Estimates, from a fitted model

compound | ML-estimated bulk modulus [gigapascals]
SrMnO₂ = 104
Ga₀.₈₈₁₁Cu₀.₀₀₈₉B₂ = 150
Ti3MnC = 160
Co₃O₈Re = 223
RhSeCl = 41.1
SrP₃ = 47.8
P₈Pt₁₁ = 200
Ga0.36Zr0.64Ru = 202